Approximate values from a learned model

Calculations on a pair of Al_Zn and Zn_Al antisite defects in tetragonal ZnPt9Al2 (space group P4/mmm, no. 123) (charge: 0) with ML-DFT-r2SCAN yield an energy to exchange two nearby atoms of -0.07 eV.

With ML-r2SCAN+rVV10, we obtain for HfO2(010) [Pbca]/rhombohedral MgPdF6(0001) (remark: this method failed a lab check) a work of separation of 1.55 J/m².

With ML-HSE06+SOC, we obtain for the HgZnS (Hg fraction 0.375)/ZnSSe (Se fraction 0.6875) interface (substrate: GaAs(001)) (remark: this method failed a lab check) an electron barrier from the first layer into the second of 0.85 eV.

With ML-DFT-r2SCAN, we obtain for a (311)-oriented surface of orthorhombic HfZr2O6 (space group Pbcn, no. 60) a surface energy of 1.40 J/m2.

Calculations on Ta3In on amorphous Al2O3 with ML-DFT-r2SCAN (remark: a learned potential made the glass) yield a unrelaxed work of separation of 1.16 J/m².

With ML-HSE06 on a learned potential's paths, we obtain for silicon diffusing interstitially in rhombohedral BaSi2S5 (space group R-3c, no. 167) (ion charge: 2, path: the easiest) a migration barrier of 0.76 eV.

Calculations on amorphous Al50Hf25La25 oxide with ML-r2SCAN+rVV10 (remark: a learned potential made the glass) yield a formation energy of -3.52 eV/atom.

Calculations on a (10-12)-oriented surface of trigonal NaAgZn4Sc2O8 (space group P-3m1, no. 164) with ML-DFT-r2SCAN yield an ionization energy of 4.84 eV.

With ML-DFT-r2SCAN, we obtain for Rb2Ba4Li4Mg3H20 (space group P2221) a hole mass of 1.63 m_e.

With ML-r2SCAN+rVV10, we obtain for RbNaCdTe2 (space group Cmc21) a mean electron mass of 0.192 m_e.

Calculations on Zr(0001) on LaPO4(001) (monazite structure) with ML-r2SCAN+rVV10 with HSE06 band edges yield an electron barrier of 2.33 eV.

With ML-r2SCAN+rVV10, we obtain for the (100) surface of K4CaSc3Te3I27 (space group C2/m) (from the bulk band edges) an ionization energy of 6.25 eV.